Formula; Functional; Remark; Work of separation (WoS) [J m⁻²]
V-ended V3Si(001) with a Re(0001) overlayer; ML-r2SCAN+rVV10; this method failed a lab check; 4.87